AgH<sub>3</sub>C<sub>5</sub>O<sub>3</sub>Te [No. 2] by ML-HSE06 -> high-frequency relative permittivity 3.7
amorphous 47ZrO<sub>2</sub>–42TiO<sub>2</sub>–11HfO<sub>2</sub> (mol%) by ML-r2SCAN+rVV10 (remark: a learned potential made the glass) -> elastic modulus 134 GPa
Pb(110)/monolayer GeS contact by ML-r2SCAN+rVV10 -> unrelaxed W<sub>sep</sub> 0.5 J m-2
NOBr [No. 129], temperature: 300 by ML-r2SCAN+rVV10 -> isotopically pure average lattice thermal conductivity at room temperature (r2SCAN, BTE) 1.6 W/mK
amorphous 29.7In<sub>2</sub>O<sub>3</sub>–34.5ZnO–27.6ZrO<sub>2</sub>–8.3Ga<sub>2</sub>O<sub>3</sub> (mol%) by ML-r2SCAN+rVV10 (remark: a learned potential made the glass) -> dens. 6.1 g/cc
NaNbCr2Ni12H2 [P4/mmm] by ML-r2SCAN -> heat of formation 0.0 eV per atom
RuGa on Si(001), with segregated Be by ML-r2SCAN with HSE06 band edges (remark: this method failed a lab check) -> Schottky barrier to the conduction band 0.7 eV
ordered BeSiAs<sub>1.5</sub>P<sub>0.5</sub> [No. 5], vacant arsenic site by ML-HSE06 (remark: further charges may be stable) -> ε(+1/0) − E<sub>v</sub> 0.8 eV
SnTh15O32 [P1] by ML-r2SCAN -> bulk elastic modulus 178 GPa
Co<sub>7</sub>P<sub>4</sub> [No. 187] by ML-r2SCAN -> bulk elastic modulus 225 GPa
β-Al1.5Ga0.5O3/β-Al1.25Ga0.75O3 on β-Al0.75Ga1.25O3(010) by an ML model of a dielectric-dependent hybrid+SOC (remark: this method failed a lab check) -> valence band offset of β-Al<sub>1.5</sub>Ga<sub>0.5</sub>O<sub>3</sub> with respect to β-Al<sub>1.25</sub>Ga<sub>0.75</sub>O<sub>3</sub> -0.1 eV
Cd<sub>4</sub>BeSe<sub>5</sub> [No. 82], chlorine interstitial defect, in the growth that favours it most by ML-r2SCAN+rVV10 with HSE06 band edges (remark: further charges may be stable) -> ΔH<sub>f</sub> (E<sub>F</sub> = E<sub>VBM</sub> + E<sub>g</sub>/2) 2.1 eV
P3121 AlPO4(0001) on F-43m BeS(110) by ML-r2SCAN+rVV10 with HSE06 band edges -> valence band offset of AlPO<sub>4</sub> with respect to BeS -2.3 eV
C<sub>12</sub>H<sub>12</sub>CuN<sub>12</sub> [No. 12] by ML-HSE06 -> predicted band gap E<sub>g</sub> 3.6 eV
Ca<sub>3</sub>Cu<sub>7</sub>Si<sub>4</sub> [No. 44] by ML-r2SCAN -> heat of formation -0.3 eV per atom
Ag<sub>4</sub>Au<sub>5</sub>Ge [No. 123], (110) facet by ML-r2SCAN -> surface energy σ 0.8 J m-2